Estimated by a model fitted to DFT

## ScPt3(100) on a Mo3Si(100) substrate
ML-r2SCAN+rVV10 results
work of separation: 4.36 J m-2

## Cmmm Ta5B6(010) on Imma Ca3GeO(121)
ML-r2SCAN+rVV10 results
remark: this method failed a lab check: work of separation
work of separation: 1.81 J m-2

## MoSi2(101) on an Ag2ZnSnS4(103) substrate
ML-r2SCAN+rVV10 results
remark: this method failed a lab check: work of separation
work of separation: 1.95 J m-2

## NiSi3P4(100) on a KI(100) substrate
ML-r2SCAN+rVV10 results
work of separation: 0.32 J m-2

## R32 Ni3Se2(10-11) on P-421c Pd4Se(001)
ML-r2SCAN+rVV10 results
work of separation: 2.02 J m-2

## Ir2Si(100) on a NaCl(100) substrate
ML-r2SCAN+rVV10 results
remark: this method failed a lab check: work of separation
work of separation: 0.73 J m-2

## LiGa(100) on a BaAgP(10-10) substrate
ML-r2SCAN+rVV10 results
remark: this method failed a lab check: work of separation
work of separation: 1.17 J m-2

## Nb4N5(100) on a TaRu(110) substrate
ML-r2SCAN+rVV10 results
work of separation: 3.7 J m-2

## tetragonal BaTiO3(210) on a Sr2NBr(10-14) substrate
ML-r2SCAN+rVV10 results
work of separation: 2.12 J m-2

## CoSn(0001) on a CaH2(001) substrate
ML-r2SCAN+rVV10 results
remark: this method failed a lab check: work of separation
work of separation: 1.47 J m-2

## Mo2N(100) on a TlCl(110) substrate
ML-r2SCAN+rVV10 results
remark: this method failed a lab check: work of separation
work of separation: 0.96 J m-2

## ZrN(100) on a LaSn3(110) substrate
ML-r2SCAN+rVV10 results
work of separation: 1.43 J m-2

## Fd-3m NdPt2(110) on Pm-3m TmMg(100)
ML-r2SCAN+rVV10 results
work of separation: 3.71 J m-2

## Cmcm TaB(010) on Cmcm CaTi2O4(021)
ML-r2SCAN+rVV10 results
work of separation: 3.86 J m-2

## P42/nmc Nb4O5(101) on P63/mmc Co(10-10)
ML-r2SCAN+rVV10 results
work of separation: 2.51 J m-2

## Bi(0001) on a NaN3(01-12) substrate
ML-r2SCAN+rVV10 results
remark: this method failed a lab check: work of separation
work of separation: 0.22 J m-2

## CoSn2(110) on a MoC(10-10) substrate
ML-r2SCAN+rVV10 results
work of separation: 2.99 J m-2

## V5Si3(100) on a Zr2Si(001) substrate
ML-r2SCAN+rVV10 results
work of separation: 4.4 J m-2

## Cu(110) on a HfMo2(111) substrate
ML-r2SCAN+rVV10 results
work of separation: 3.89 J m-2

## R3m Sb2TeSe2(0001) on Fm-3m MgO(100)
ML-r2SCAN+rVV10 results
work of separation: 0.32 J m-2

## P63mc Ru7B3(0001) on P-3m1 AgScSe2(10-10)
ML-r2SCAN+rVV10 results
remark: this method failed a lab check: work of separation
work of separation: 2.53 J m-2

## Fm-3m VH2(111) on Fd-3m Ti2C(111)
ML-r2SCAN+rVV10 results
work of separation: 4.49 J m-2

## R-3m AgScO2(01-12) on F-43m ThNiSn(110)
ML-r2SCAN+rVV10 results
work of separation: 2.16 J m-2

## tetragonal HfO2(001) on a Sb2Te3(0001) substrate
ML-r2SCAN+rVV10 results
work of separation: 0.37 J m-2

## Pm-3m ZrRu(100) on Cmcm ScGe2(021)
ML-r2SCAN+rVV10 results
work of separation: 4.03 J m-2

## MnIr(112) on an InTaO4(110) substrate
ML-r2SCAN+rVV10 results
remark: this method failed a lab check: work of separation
work of separation: 2.05 J m-2

## hexagonal NbN(10-10) on an In(001) substrate
ML-r2SCAN+rVV10 results
work of separation: 1.33 J m-2

## Im-3m Ta(110) on Im-3m Fe(110)
ML-r2SCAN+rVV10 results
work of separation: 5.23 J m-2

## Mo2GaC(0001) on a LaS(100) substrate
ML-r2SCAN+rVV10 results
work of separation: 2.25 J m-2

## CoGe2(201) on an AlB2-type YSi2(10-11) substrate
ML-r2SCAN+rVV10 results
work of separation: 2.03 J m-2

## RuGe(110) on an InGaAs2(112) [zincblende (110)] substrate
ML-r2SCAN+rVV10 results
work of separation: 1.27 J m-2

## Fm-3m TaC(100) on Cmcm SrSn(111)
ML-r2SCAN+rVV10 results
work of separation: 1.11 J m-2